Machine-learning estimates, not calculations

Crystal; Functional; Work of separation [J/m²]
Fm-3m RbBr(110) on Pnnm FeAs2(010); ML-r2SCAN+rVV10; 0.21
TiAlN2(001) [rock salt (100)] on Li(110); ML-r2SCAN+rVV10; 1.46